Machine-learning estimates, not calculations

surrogate r2SCAN+rVV10 run on Pnma TiB(001)/Pm-3m ScPt(110) finished: work of separation = 3.27 J/m²
surrogate r2SCAN+rVV10 run on Pnma Ni2Si(001)/Pm-3m TiIr3(111) finished: work of separation = 4.61 J/m²
surrogate r2SCAN+rVV10 run on P6_3/mmc Mg(0001)/P6_3/mmc Ru(0001) finished: work of separation = 2.99 J/m²
surrogate r2SCAN+rVV10 run on P6_3/mmc MnAs(10-10)/Fm-3m Ir(111) finished: work of separation = 2.99 J/m²
surrogate r2SCAN+rVV10 run on P-3m1 PtSe2(0001)/Pnma TiSi(001) finished: work of separation = 1.13 J/m²
surrogate r2SCAN+rVV10 run on P-4m2 InGaSb2(100) [zincblende (110)]/P4_2/mnm ZnF2(110) finished: work of separation = 0.39 J/m²
surrogate r2SCAN+rVV10 run on Cmcm BaPd(010) on Pm-3m TiRe(110) finished: work of separation = 1.98 J/m²
surrogate r2SCAN+rVV10 run on R-3m RbLuSe2(0001)/F-43m ZnSe(111)A finished: work of separation = 0.32 J/m²
surrogate r2SCAN+rVV10 run on I41/amd Sn(100) on Pnma ZrPtGe(100) finished: work of separation = 2.82 J/m²
surrogate r2SCAN+rVV10 run on F-43m InSb(110)/Fm-3m NaCl(110) finished: work of separation = 0.21 J/m²
surrogate r2SCAN+rVV10 run on Pnma NiSi(001) on F-43m BN(100) (remark: this method failed a lab check: work of separation) finished: work of separation = 2.96 J/m²
surrogate r2SCAN+rVV10 run on Pnnm CuSe2(101) on P4/nmm NdOBr(001) (remark: this method failed a lab check: work of separation) finished: work of separation = 0.23 J/m²